Estimates for ideal, clean interfaces

formula  method  interfacial work of separation [J/m2]
Fm-3m PaAs(100) on Fm-3m HoTe(100)  surrogate r2SCAN+rVV10  1.14
hexagonal Mg (0001) covered by orthorhombic Ru2Si (010)  surrogate r2SCAN+rVV10  2.9